Formula	Theory	Remark	n-type Schottky barrier [eV]
Cmce CoGe2(110) on Pnma SrHfO3(010)	ML-r2SCAN+rVV10 with HSE06 band edges	this method failed a lab check	2.4
Pm-3m LuMg (110) contact to Fm-3m ZnO (100)	ML-r2SCAN+rVV10 with HSE06 band edges	this method failed a lab check	-0.2
I4/mmm ZrAl3 (001) contact to R-3m SnSb2Te4 (0001)	ML-r2SCAN+rVV10 with HSE06 band edges	this method failed a lab check	-0.1
Cmcm TaB (010) contact to P-3m1 SrMg2Sb2 (10-11)	ML-r2SCAN+rVV10 with HSE06 band edges	this method failed a lab check	0.2
R-3c Ni3C (01-12) contact to Fm-3m MgO (100)	ML-r2SCAN+rVV10 with HSE06 band edges	this method failed a lab check	3.1
I4/mmm TiAl3(001) on P-421m AgYTe2(100)	ML-r2SCAN+rVV10 with HSE06 band edges	this method failed a lab check	0.9
P63/mmc Be (10-11) contact to Pnnm FeP2 (101)	ML-r2SCAN+rVV10 with HSE06 band edges	this method failed a lab check	0.7
Fm-3m Co2FeAl (111) contact to P3121 AlAsO4 (10-12), fit 2	ML-r2SCAN+rVV10 with HSE06 band edges	this method failed a lab check	1.4
P-3m1 HfTe2(0001) on Cmc21 Cs2Se3(010)	ML-r2SCAN+rVV10 with HSE06 band edges	this method failed a lab check	1.2
Im-3m W (110) contact to P4/nbm BaAl2Te4 (100)	ML-r2SCAN+rVV10 with HSE06 band edges	this method failed a lab check	0.7
P6222 NbGe2 (10-10) contact to P4/mbm KAlF4 (001)	ML-r2SCAN+rVV10 with HSE06 band edges	this method failed a lab check	2.9
P4/mbm Mo3B2 (100) contact to Cmce BaSiN2 (010)	ML-r2SCAN+rVV10 with HSE06 band edges	this method failed a lab check	2.2
P6/mmm ThNi2(0001) on I41/amd Mg2NF(101)	ML-r2SCAN+rVV10 with HSE06 band edges	this method failed a lab check	2.1
Fm-3m Au(111) on P-62m SrP(10-10)	ML-r2SCAN+rVV10 with HSE06 band edges	this method failed a lab check	0.6
C2/m CuAl(10-1) on I-42d AgGaS2(101)	ML-r2SCAN+rVV10 with HSE06 band edges	this method failed a lab check	0.7
Im-3m Nb(110) on P4/nmm BiOCl(001)	ML-r2SCAN+rVV10 with HSE06 band edges	this method failed a lab check	-0.3
P-3m1 Ta2C (01-11) contact to R-3m B6As (10-11)	ML-r2SCAN+rVV10 with HSE06 band edges	this method failed a lab check	1.4
P-6m2 WN (0001) contact to P-4m2 InGaP2 (112) [zincblende (110)], fit 4	ML-r2SCAN+rVV10 with HSE06 band edges	this method failed a lab check	0.6
P4/mmm CuAu (001) contact to R-3c AlF3 (01-12)	ML-r2SCAN+rVV10 with HSE06 band edges	this method failed a lab check	2.2
Fm-3m Rh2P (110) contact to Pnma Ca2Ge (011)	ML-r2SCAN+rVV10 with HSE06 band edges	this method failed a lab check	0.6
Fm-3m Cu (100) contact to P21/c SrBiO3 (10-1)	ML-r2SCAN+rVV10 with HSE06 band edges	this method failed a lab check	0.2
Fd-3m NdPt2 (100) contact to I-42m Cu2CdSnS4 (001)	ML-r2SCAN+rVV10 with HSE06 band edges	this method failed a lab check; 4f levels left out	0.3
P41212 Ti5Si4 (100) contact to Pm-3m BaSnO3 (100)	ML-r2SCAN+rVV10 with HSE06 band edges	this method failed a lab check	-0.6
Fm-3m TiN (100) contact to Cmcm La3TaO7 (001)	ML-r2SCAN+rVV10 with HSE06 band edges	this method failed a lab check	1.2
P4/mmm TiAl (110) contact to R-3m Sb2Te3 (0001)	ML-r2SCAN+rVV10 with HSE06 band edges	this method failed a lab check	-0.2
P-3m1 TiTe2 (0001) contact to C2/m Ga4GeO8 (20-1)	ML-r2SCAN+rVV10 with HSE06 band edges	this method failed a lab check	-0.1
Im-3m Ta (110) contact to F-43m BP (110)	ML-r2SCAN+rVV10 with HSE06 band edges	this method failed a lab check	1.0
Pnma TiB (101) contact to P63mc CdSe (11-20)	ML-r2SCAN+rVV10 with HSE06 band edges	this method failed a lab check	-0.3
R-3m PtCoO2(0001) on Fm-3m LaN(100)	ML-r2SCAN+rVV10 with HSE06 band edges	this method failed a lab check	-0.2
P-3m1 Ag2F (10-10) contact to P63/mmc MnTe (0001)	ML-r2SCAN+rVV10 with HSE06 band edges	this method failed a lab check	1.0
Fm-3m TiN (100) contact to Fd-3m Gd2Sn2O7 (110)	ML-r2SCAN+rVV10 with HSE06 band edges	this method failed a lab check; 4f levels left out	0.9
I4/mcm Fe2B (101) contact to F-43m InAs (110)	ML-r2SCAN+rVV10 with HSE06 band edges	this method failed a lab check	-0.4